1. La8Bi7IO32 (P1): ML-r²SCAN static dielectric constant 19.9
2. InₓGa₁₋ₓAs (x = 0.125)/InAs₁₋ₓPₓ (x = 0.4375) interface, strained to InAs (001): ML-HSE06 with spin–orbit coupling (remark: this method failed a lab check) electron barrier from the first layer into the second 0.08 eV
3. hexagonal YInO₃(112̄0) contacted by hexagonal NdGa₂(101̄1): ML-r2SCAN+rVV10 with HSE06 band edges (remark: this method failed a lab check; 4f levels left out) electron barrier 0.12 eV
4. Rb2ZnGe2S6 (Cc): ML-HSE06 electronic permittivity 3.97
5. MgCoO₅P (#2), (010) slab: ML-r2SCAN+U ionization potential 7.01 eV
6. C₁₄H₂₀Cl₂N₄O₄ (#2): ML-r2SCAN+rVV10 hole mass 7.9 m_e
7. PbSnO₃/YScO₃ interface, strained to Ba₀.₅Ca₀.₅Hf₀.₅Ti₀.₅O₃ (001): an ML model of a dielectric-dependent hybrid with spin–orbit coupling (remark: this method failed a lab check) hole barrier from the first layer into the second 0.48 eV
8. AgLaTe₂ (silver lanthanum telluride) (#122), (211) slab: ML-RPBE adsorption energy of C by RPBE 4.57 eV
9. Pnma SrTa2O6(100) on Fddd BaAu2P4(111): ML-r2SCAN+rVV10 (remark: this method failed a lab check) work of separation 0.89 J/m²
10. PdTa2O7 (C2221), Pd vacancy: ML-r2SCAN+rVV10 with HSE06 band edges (remark: further charges may be stable) transition level above valence band (0/-1) 1.02 eV
11. amorphous Au26Sb28Te46: ML-r2SCAN+D3 (remark: a learned potential made the glass) formation energy -0.26 eV/atom
12. La3Cu6P5 (Immm): ML-r²SCAN plasma frequency 1.78 eV